Machine-learning estimates, not calculations

## wurtzite ZnO, Sn at a site normally held by Zn with one Re atom in place of a host Zn atom as its nearest neighbour
ML-HSE06 results
remark: shallow levels aren't counted
ε(+5/+4) − E_V: 0.57 eV

## monoclinic HfO2 (P21/c), F_O-Na_i complex
surrogate HSE06 results
remark: shallow levels aren't counted
E(+2/0) − E_VBM: 5.08 eV

## wurtzite GaN, 1NN complex of the Li_i defect with Ga at an interstitial site
estimated HSE06 results
remark: shallow levels aren't counted
transition level above valence band (+2/0): 2.95 eV

## bulk 2H-MoS2, substitutional Ag on the Mo site directly beside a single P atom replacing S
ML-predicted HSE06 results
remark: shallow levels aren't counted
transition level for 0/-1 relative to the VBM: 0.26 eV